Estimated by a model fitted to DFT

## monoclinic zirconium dioxide, vacancy–Cu complex (Va_Zr–Cu_Zr)
estimated HSE06 hybrid DFT results
binding energy for (Cu_Zr–Va_Zr)^- formed from Cu_Zr^- + Va_Zr^0 (positive if bound): 1.17 eV

## 4H-silicon carbide, Cr–Cl complex (Cr_C–Cl_C)
estimated HSE06 hybrid DFT results
binding energy for (Cl_C–Cr_C)^2+ formed from Cl_C^2+ + Cr_C^0 (positive if bound): 0.74 eV

## HfZrO4 (Pc), Y on Zr's site next to interstitial N, an ordered alloy
ML-estimated HSE06 hybrid DFT results
binding energy for (Y_Zr–N_i)^2+ formed from Y_Zr^- + N_i^3+ (positive if bound): 0.79 eV

## beta-silicon nitride, Y–Hf complex (Y_Si–Hf_Si)
ML-predicted HSE06 hybrid DFT results
binding energy for Fermi level at the conduction band minimum (positive if bound): -0.96 eV

## bixbyite indium(III) oxide (Ia-3), W–Ti complex (W_In–Ti_In)
ML-HSE06 hybrid DFT results
binding energy for Fermi level at the conduction band minimum (positive if bound): -0.51 eV

## zircon (ZrSiO4), Ta–In complex (Ta_Si–In_Zr)
ML-predicted HSE06 hybrid DFT results
binding energy for neutral defects (positive if bound): 5.42 eV

## rutile germania (P4_2/mnm), In–As complex (In_Ge–As_Ge)
ML-HSE06 hybrid DFT results
binding energy for neutral defects (positive if bound): 3.96 eV

## beta-gallium(III) oxide, Mn–Mn complex (Mn_i–Mn_Ga)
ML-predicted HSE06 hybrid DFT results
binding energy for (Mn_Ga–Mn_i)^+ formed from Mn_Ga^0 + Mn_i^+ (positive if bound): 1.24 eV

## 2H-MoS2 (P63/mmc), Lu on Mo's site next to Zr on Mo's site
ML-predicted HSE06 hybrid DFT results
binding energy for neutral defects (positive if bound): 0.02 eV

## diamond-cubic germanium, Lu–As complex (Lu_Ge–As_Ge)
ML-estimated HSE06 hybrid DFT results
binding energy for (As_Ge–Lu_Ge)^0 formed from As_Ge^+ + Lu_Ge^- (positive if bound): 0.8 eV

## wurtzite GaN (P63mc), Zr on Ga's site next to interstitial vanadium (V, which isn't a vacancy)
estimated HSE06 hybrid DFT results
binding energy for (Zr_Ga–vanadium_i)^4+ formed from Zr_Ga^+ + vanadium_i^3+ (positive if bound): -1.25 eV

## α-aluminum oxide (R-3c), Y–Sn complex (Y_Al–Sn_Al)
ML-predicted HSE06 hybrid DFT results
binding energy for (Sn_Al–Y_Al)^+ formed from Sn_Al^+ + Y_Al^0 (positive if bound): 0.12 eV

## low quartz (silicon dioxide), K–Nb complex (K_i–Nb_Si)
estimated HSE06 hybrid DFT results
binding energy for (Nb_Si–K_i)^2+ formed from Nb_Si^+ + K_i^+ (positive if bound): -0.74 eV

## 2H-tungsten disulphide (P6_3/mmc), Fe–Se complex (Fe_i–Se_S)
ML-estimated HSE06 hybrid DFT results
binding energy for (Se_S–Fe_i)^0 formed from Se_S^0 + Fe_i^0 (positive if bound): -0.02 eV

## cubic yttria (Ia-3), Ni–vacancy complex (Ni_i–Va_Y)
estimated HSE06 hybrid DFT results
binding energy for neutral defects (positive if bound): 5.06 eV

## monoclinic hafnia, O–Li complex (O_i–Li_i)
estimated HSE06 hybrid DFT results
binding energy for (Li_i–O_i)^+ formed from Li_i^+ + O_i^0 (positive if bound): 0.25 eV